Read every value below as a machine-learned estimate of what the stated method would give, not as a calculation or measurement. Some random noise has been added.

The ML-HSE06 total binding energy (energy released on assembling the neutral cluster from isolated neutral defects) for the GePV cluster in silicon is 2.4 eV.
For the binding energy (neutral pair relative to its separate neutral parts, positive if bound) for S occupying one Si site next to Sb substituting for Ge in SiGe, the ML-HSE06 value is 1.14 eV.
The pair dissociation energy (energy needed to split the neutral pair into isolated neutral defects) for the Be-on-Si substitution and a vacant lattice site on neighbouring sites in Si (Fd-3m), according to ML-HSE06, is 1.56 eV.
Property: pair binding strength (energy by which the neutral pair lies below its separate neutral constituents); system: a complex of substitutional vanadium and the vanadium-on-Ge substitution at nearest-neighbour separation in Ge; ML-HSE06 value: 1.6 eV.
The value we adopt for the ML-HSE06 pairwise binding energy of one F atom in an interstitial position paired with a single Sn atom replacing Y at nearest-neighbour distance in Y2O3 (Ia-3) (remark: all defects neutral) is 3.62 eV.
As for the Br-on-O substitution adjacent to a single As atom replacing O in α-quartz SiO2, the neutral complex binding energy with ML-HSE06 comes out at about 3.67 eV.
With the ML-HSE06 functional, the binding energy (separated minus paired, all defects neutral) for the nearest-neighbour configuration of the Cr interstitial and the Pt_i defect in SnO works out to about 1.5 eV.
